{"formula": "ScRh2Si6", "sg": "Immm", "xc": "ML-r²SCAN", "absorptive part of the interband relative permittivity at 5 eV": 12.2}